Estimates for ideal, clean interfaces

When Tl (0001) deposited on rock salt-structured KCl (001) is calculated with ML-estimated r2SCAN+rVV10 (remark: this method failed a lab check: a work of adhesion's change between two substrates), the W_sep is 0.3 J m-2.
We ran ML-estimated r2SCAN+rVV10 on Pm-3m LaMg(110) on Fd-3m LaRh2(110) and found that its W_sep is 2.9 J m-2.
We ran ML-estimated r2SCAN+rVV10 on I4/mmm La2BiO2(103) on P-6m2 WC(10-11) and found that its W_sep is 1.9 J m-2.
When Li2ZrF6 (10-10) [P-31m] deposited on CsPbF3 (100) [Pm-3m] is calculated with ML-estimated r2SCAN+rVV10, the W_sep is 0.7 J m-2.
We ran ML-estimated r2SCAN+rVV10 on ZnSiN2 (010) [Pna2_1] deposited on LiC (011) [Immm] and found that its W_sep is 1.8 J m-2.
We ran ML-estimated r2SCAN+rVV10 on I4/mcm Co2B(101) on Pnma NiSi(001) and found that its W_sep is 4.3 J m-2.
When MgS (100) [Fm-3m] deposited on Rb2Se (110) [Fm-3m] is calculated with ML-estimated r2SCAN+rVV10, the W_sep is 0.4 J m-2.
When Cs (111) [Im-3m] deposited on SrCaSi (100) [Pnma] is calculated with ML-estimated r2SCAN+rVV10 (remark: this method failed a lab check: work of separation), the W_sep is 0.4 J m-2.
We ran ML-estimated r2SCAN+rVV10 on W2C (101) [Pbcn] deposited on K2S3 (110) [Cmc2_1] (remark: this method failed a lab check: work of separation) and found that its W_sep is 2.3 J m-2.
When P63/mmc Ti2GaN(0001) on P63/mmc Ti(0001) is calculated with ML-estimated r2SCAN+rVV10, the W_sep is 5 J m-2.
When I4/mmm Li2CN2(101) on Cmc21 Si2N2O(110) is calculated with ML-estimated r2SCAN+rVV10, the W_sep is 1.8 J m-2.
We ran ML-estimated r2SCAN+rVV10 on Al2O3 (01-12) [R-3c] deposited on YCrO3 (110) [Pnma] and found that its W_sep is 2.2 J m-2.